# Neural-network predictions for possibly hypothetical materials

When an amorphous SiO2/HfO2 stack with an oxide layer whose cations are 75% indium and 25% strontium is calculated with ML-DFT-r2SCAN (remark: a learned potential made the glass; this method failed a lab check; the HfO2 is largely crystalline), the threshold-voltage change (ΔV_TH) is -0.513 V.
When amorphous SiO2/HfO2 with an oxide layer of 75% Zr and 25% Ac is calculated with ML-DFT-r2SCAN (remark: a learned potential made the glass; this method failed a lab check; the HfO2 is largely crystalline), the threshold-voltage change (ΔV_TH) is -0.268 V.
When an amorphous SiO2/HfO2 stack with an oxide layer whose cations are 75% barium and 25% rubidium is calculated with ML-DFT-r2SCAN (remark: a learned potential made the glass; this method failed a lab check; the HfO2 is largely crystalline), the threshold-voltage change (ΔV_TH) is -1.555 V.
We ran ML-DFT-r2SCAN on amorphous SiO2/HfO2 with an oxide layer of 75% Al and 25% Pb (remark: a learned potential made the glass; this method failed a lab check; the HfO2 is largely crystalline) and found that its threshold-voltage change (ΔV_TH) is -0.209 V.
When an amorphous SiO2/HfO2 stack with an oxide layer whose cations are 75% strontium and 25% europium is calculated with ML-DFT-r2SCAN (remark: a learned potential made the glass; this method failed a lab check; the HfO2 is largely crystalline), the threshold-voltage change (ΔV_TH) is -1.008 V.
We ran ML-DFT-r2SCAN on an amorphous SiO2/HfO2 stack with an oxide layer whose cations are 75% beryllium and 25% lithium (remark: a learned potential made the glass; this method failed a lab check; the HfO2 is largely crystalline) and found that its threshold-voltage change (ΔV_TH) is -0.226 V.
We ran ML-DFT-r2SCAN on an amorphous SiO2/HfO2 stack with an oxide layer whose cations are 75% barium and 25% sodium (remark: a learned potential made the glass; this method failed a lab check; the HfO2 is largely crystalline) and found that its threshold-voltage change (ΔV_TH) is -1.452 V.
When an amorphous SiO2/HfO2 stack with an oxide layer whose cations are 75% beryllium and 25% thorium is calculated with ML-DFT-r2SCAN (remark: a learned potential made the glass; this method failed a lab check; the HfO2 is largely crystalline), the threshold-voltage change (ΔV_TH) is -0.070 V.
We ran ML-DFT-r2SCAN on an amorphous SiO2/HfO2 stack with an oxide layer whose cations are 50% lithium and 50% uranium (remark: a learned potential made the glass; this method failed a lab check; the HfO2 is largely crystalline) and found that its threshold-voltage change (ΔV_TH) is -0.594 V.
When amorphous SiO2/HfO2 with an oxide layer of 75% Tb and 25% Te is calculated with ML-DFT-r2SCAN (remark: a learned potential made the glass; this method failed a lab check; the HfO2 is largely crystalline), the threshold-voltage change (ΔV_TH) is -0.435 V.
We ran ML-DFT-r2SCAN on amorphous SiO2/HfO2 with a mixed-oxide dipole layer (50% Ca, 50% Ce, 10.9×10¹⁴ cations/cm²) (remark: a learned potential made the glass; this method failed a lab check; the HfO2 is largely crystalline) and found that its threshold-voltage change (ΔV_TH) is -0.632 V.
We ran ML-DFT-r2SCAN on amorphous SiO2/HfO2 with an oxide layer of 75% Zr and 25% Mg (remark: a learned potential made the glass; this method failed a lab check; the HfO2 is largely crystalline) and found that its threshold-voltage change (ΔV_TH) is -0.137 V.
When an amorphous SiO2/HfO2 stack with an oxide layer whose cations are 75% europium and 25% bismuth is calculated with ML-DFT-r2SCAN (remark: a learned potential made the glass; this method failed a lab check; the HfO2 is largely crystalline), the threshold-voltage change (ΔV_TH) is -0.556 V.
When an amorphous SiO2/HfO2 stack with an oxide layer whose cations are 75% tungsten and 25% phosphorus is calculated with ML-DFT-r2SCAN (remark: a learned potential made the glass; this method failed a lab check; the HfO2 is largely crystalline), the threshold-voltage change (ΔV_TH) is -0.269 V.
When an amorphous SiO2/HfO2 stack with an oxide layer whose cations are 75% titanium and 25% indium is calculated with ML-DFT-r2SCAN (remark: a learned potential made the glass; this method failed a lab check; the HfO2 is largely crystalline), the threshold-voltage change (ΔV_TH) is -0.088 V.
When an amorphous SiO2/HfO2 stack with an oxide layer whose cations are 75% tungsten and 25% tin is calculated with ML-DFT-r2SCAN (remark: a learned potential made the glass; this method failed a lab check; the HfO2 is largely crystalline), the threshold-voltage change (ΔV_TH) is -0.245 V.
When an amorphous SiO2/HfO2 stack with an oxide layer whose cations are 75% niobium and 25% tungsten is calculated with ML-DFT-r2SCAN (remark: a learned potential made the glass; this method failed a lab check; the HfO2 is largely crystalline), the threshold-voltage change (ΔV_TH) is -0.226 V.
When an amorphous SiO2/HfO2 stack with an oxide layer whose cations are 50% silver and 50% tantalum is calculated with ML-DFT-r2SCAN (remark: a learned potential made the glass; this method failed a lab check; the HfO2 is largely crystalline), the threshold-voltage change (ΔV_TH) is -0.670 V.
We ran ML-DFT-r2SCAN on an amorphous SiO2/HfO2 stack with an oxide layer whose cations are 50% neodymium and 50% titanium (remark: a learned potential made the glass; this method failed a lab check; the HfO2 is largely crystalline) and found that its threshold-voltage change (ΔV_TH) is -0.301 V.
We ran ML-DFT-r2SCAN on amorphous SiO2/HfO2 with an oxide layer of 50% Be and 50% Mo (remark: a learned potential made the glass; this method failed a lab check; the HfO2 is largely crystalline) and found that its threshold-voltage change (ΔV_TH) is -0.020 V.
When an amorphous SiO2/HfO2 stack with an oxide layer whose cations are 50% cerium and 50% phosphorus is calculated with ML-DFT-r2SCAN (remark: a learned potential made the glass; this method failed a lab check; the HfO2 is largely crystalline), the threshold-voltage change (ΔV_TH) is -0.584 V.
We ran ML-DFT-r2SCAN on an amorphous SiO2/HfO2 stack with an oxide layer whose cations are 75% lutetium and 25% sodium (remark: a learned potential made the glass; this method failed a lab check; the HfO2 is largely crystalline) and found that its threshold-voltage change (ΔV_TH) is -0.691 V.
When an amorphous SiO2/HfO2 stack with an oxide layer whose cations are 75% technetium and 25% lutetium is calculated with ML-DFT-r2SCAN (remark: a learned potential made the glass; this method failed a lab check; the HfO2 is largely crystalline), the threshold-voltage change (ΔV_TH) is -0.190 V.
When amorphous SiO2/HfO2 with an oxide layer of B is calculated with ML-DFT-r2SCAN (remark: a learned potential made the glass; this method failed a lab check; the HfO2 is largely crystalline), the threshold-voltage change (ΔV_TH) is -0.140 V.
We ran ML-DFT-r2SCAN on an amorphous SiO2/HfO2 stack with an oxide layer whose cations are 75% tungsten and 25% terbium (remark: a learned potential made the glass; this method failed a lab check; the HfO2 is largely crystalline) and found that its threshold-voltage change (ΔV_TH) is -0.210 V.
When the a-SiO2/a-HfO2 interface with CeO_x interlayer is calculated with ML-DFT-r2SCAN (remark: a learned potential made the glass; this method failed a lab check; the HfO2 is largely crystalline), the threshold-voltage change (ΔV_TH) is -0.486 V.
When amorphous SiO2/HfO2 with an oxide layer of 75% Dy and 25% Lu is calculated with ML-DFT-r2SCAN (remark: a learned potential made the glass; this method failed a lab check; the HfO2 is largely crystalline), the threshold-voltage change (ΔV_TH) is -0.346 V.
We ran ML-DFT-r2SCAN on an amorphous SiO2/HfO2 stack with an oxide layer whose cations are 50% boron and 50% beryllium (remark: a learned potential made the glass; this method failed a lab check; the HfO2 is largely crystalline) and found that its threshold-voltage change (ΔV_TH) is 0.005 V.
We ran ML-DFT-r2SCAN on the a-SiO2/a-HfO2 interface with ZrO_x interlayer (remark: a learned potential made the glass; this method failed a lab check; the HfO2 is largely crystalline) and found that its threshold-voltage change (ΔV_TH) is -0.091 V.
We ran ML-DFT-r2SCAN on an amorphous SiO2/HfO2 stack with an oxide layer whose cations are 50% neodymium and 50% boron (remark: a learned potential made the glass; this method failed a lab check; the HfO2 is largely crystalline) and found that its threshold-voltage change (ΔV_TH) is -0.399 V.
When an amorphous SiO2/HfO2 stack with an oxide layer whose cations are 75% boron and 25% yttrium is calculated with ML-DFT-r2SCAN (remark: a learned potential made the glass; this method failed a lab check; the HfO2 is largely crystalline), the threshold-voltage change (ΔV_TH) is -0.229 V.